Machine-learning estimates, not calculations

{"compound": "SiC", "space_group": "F-43m, no. 216", "system": "diffusion of the Sc_C-V_C complex, 3C, q=-1", "method": "ML-predicted r2SCAN", "migration barrier [eV]": 5.19}
{"compound": "monoclinic HfO₂", "space_group": "P2₁/c, no. 14", "system": "interstitial copper atom complexed with tantalum replacing hafnium (Cuᵢ–Ta_Hf)", "method": "ML-HSE06", "binding energy (positive if they attract) (Ta_Hf(-1) + Cu_i(-1) → Ta_Hf–Cu_i(-2)) [eV]": 0.28}
{"compound": "α-Al₂O₃", "system": "oxygen interstitial complexed with an interstitial manganese atom (Oᵢ–Mnᵢ)", "method": "ML-estimated HSE06", "binding energy (positive if they attract) (Fermi level at mid-gap) [eV]": 1.84}
{"compound": "baddeleyite (ZrO₂)", "system": "silicon replacing zirconium complexed with beryllium replacing zirconium (SiZr–BeZr)", "method": "ML-predicted HSE06", "remark": "shallow levels aren't counted", "transition level above valence band (-2/-3) [eV]": 5.11}